Rough figures, taken from calculations and perturbed at random

TiO2 (#141), Cu diffusing interstitially, anatase, charge state +1 by approximate DFT (r2SCAN) → migration barrier in all three dimensions 0.11 eV